Estimated by a model fitted to DFT

surrogate r²SCAN+rVV10 gives a tetragonal HfH2(112)/delafossite PtCoO2(0001) junction a separation work of 4.9 J m⁻².
surrogate r²SCAN+rVV10 predicts that Pnma Bi2S3(100) on I-42d AgInS2(110) has a separation work of 0.4 J m⁻².
surrogate r²SCAN+rVV10 gives the Ni(111)/baddeleyite-type ZrO2(−111) interface (remark: this method failed a lab check: a work of adhesion's change between two substrates) an ideal work of separation (W_sep) of 1.5 J m⁻².
surrogate r²SCAN+rVV10 gives an orthorhombic YSi(010)/fcc Ag(110) junction a separation work of 2.3 J m⁻².
surrogate r²SCAN+rVV10 gives a tetragonal BaTiO3(110)/orthorhombic Sb2Se3(100) junction a separation work of 0.5 J m⁻².
surrogate r²SCAN+rVV10 gives a cubic Rb2SnCl6(100)/rock-salt LuN(100) junction a separation work of 0.2 J m⁻².
surrogate r²SCAN+rVV10 predicts that I4/mmm Sr2TiO4(001) on Cmce Ba2PdF6(100) has a separation work of 0.8 J m⁻².
surrogate r²SCAN+rVV10 gives P-3m1 Sc2C(01-11) on P-3m1 Ta2C(10-10) a separation work of 4.1 J m⁻².
surrogate r²SCAN+rVV10 gives the Al(111)/WSi-ended W5Si3(110) interface (remark: this method has passed no lab check, and failed one on pairs that react) an ideal work of separation (W_sep) of 3.6 J m⁻².
surrogate r²SCAN+rVV10 predicts that Pnma ZrPtGe(101) on C2/c BiVO4(11-1) (remark: this method failed a lab check: work of separation) has a separation work of 1.6 J m⁻².
surrogate r²SCAN+rVV10 predicts that a monoclinic Ni3Sn4(001)/cubic BeS(110) junction (remark: this method failed a lab check: work of separation) has a separation work of 0.5 J m⁻².
surrogate r²SCAN+rVV10 gives a cubic ScPd3(100)/SiO2(001) (P4_12_12) junction (remark: this method failed a lab check: work of separation) a separation work of 2.3 J m⁻².